ML-r2SCAN meta-GGA gives AlGa4Cu3Au9 in I4/mmm an Im ε_inter at ħω = 3 eV of 8.